formula, functional, remark, static relative permittivity
amorphous Hf46Al41Zr13 oxynitride with 18% N, ML-r²SCAN, a learned potential made the glass, 17.0